Properties predicted by machine learning:

Crystal & Theory & Remark & Formation energy per atom (E$_{form}$) [eV atom⁻¹] \\
\hline
amorphous Si96Ca4 oxynitride with 69% N & ML-r2SCAN+rVV10 & a learned potential made the glass & -1.6 \\